Rough figures, taken from calculations and perturbed at random

Formula & Space group & System & Functional & E$_{m}$ along [0 1 0] [eV] \\
\hline
monoclinic aluminum oxide & C2/m & vacancy-assisted diffusion of substitutional Y on Al sites, θ-phase, -3 charge state & approximate HSE06 & 2.69 \\